formula	symmetry	case	method	remark	result
ZnBe2Lu2O6	C2/m	-	ML-r2SCAN	-	E_f -2.99 eV atom⁻¹
non-crystalline As8Ga7Sb14Se71	-	-	an ML model of a learned potential	-	density (d) 4.71 g/cm³
CuLaTeSe	P21/c	(010) facet, from the bulk band edges	ML-r2SCAN	-	ionization potential (IP) 4.55 eV
Al2Sn(BO3)2F2	I41/amd	Li on Sn's site, in the growth that favours it most	ML-r2SCAN with HSE06 band edges	further charges may be stable	defect formation energy at mid-gap 1.17 eV
Ru on InGaAs2(110)	-	-	ML-r2SCAN	-	interface energy 1.21 J/m²
VMgP4O12	C2/c	interstitial magnesium (Mg_i) diffusion, ion charge: 3, path: the easiest	ML-HSE06 on a learned potential's paths	-	migration barrier 1.32 eV
Tl6SbTe3AsSe3	R3m	(11-23) facet	ML-r2SCAN	-	γ_surf 0.19 J/m²
non-crystalline Al0.42Y0.33Si0.21Ti0.04O1.625	-	-	ML-r2SCAN	a learned potential made the glass	formation energy E_f -3.33 eV atom⁻¹
amorphous As52Sr26Sc22 oxide	-	-	ML-HSE06	a learned potential made the glass	predicted bandgap energy with band tails included 4.84 eV
Pm-3m HfIr3(100) on Pnma NdScO3(100)	-	-	ML-r2SCAN+rVV10 with HSE06 band edges	this method failed a lab check; 4f levels left out	n-type Schottky barrier 2.29 eV
TiLiRb2O4	Pmn21	(110) facet	ML-r2SCAN	-	γ_surf 0.33 J/m²
CoAl11La4	Fd-3m	-	ML-r2SCAN	-	modulus of elasticity in shear 50 GPa
PtBa8O2	C2/m	-	ML-r2SCAN, quasi-harmonic to first order	-	r2SCAN-calculated average linear thermal expansivity at T = 300 K 18.6 ppm/°C
amorphous Sb23Bi13Si19S27Te18	-	-	an ML model of a learned potential	-	density (d) 4.25 g/cm³
Os3Au	P63/mmc	(10-12) facet	ML-r2SCAN	-	work function Φ 5.06 eV
TaZr8Si15O47N	P1	-	ML-r2SCANh	-	E_f -3.22 eV atom⁻¹
Ga5Au3La2	Ibam	(Au_Ga + Ga_Au) defect complex, charge: 0	ML-r2SCAN	-	formation energy of a pair of neighbouring anti-site defects 0.17 eV
RuZnBa3O6	R-3c	Cl_O, in the growth that favours it most	ML-r2SCAN with HSE06 band edges	further charges may be stable	defect formation energy at mid-gap 2.16 eV
Ga2Cr5CeB4	Pm	(001) facet	ML-r2SCAN	-	work function Φ 3.36 eV
Rb2CdV2O7	P42/mnm	(102) surface	ML-r2SCAN+rVV10	-	γ_surf 0.55 J/m²
CuTiGe	Pnma	(121) facet	ML-r2SCAN	-	work function Φ 4.51 eV
tetragonal Na2HgO2(001)/hexagonal perovskite Ba5Nb4O15(0001) stack	-	-	ML-r2SCAN+rVV10	this method failed a lab check	W_sep 0.61 J/m²
PtOs3 on top of SiO2	-	-	ML-r2SCAN	a learned potential made the glass	unrelaxed work of adhesion 0.59 J/m²
XeTe2O2F10	P21/c	-	ML-HSE06	-	predicted band gap 4.62 eV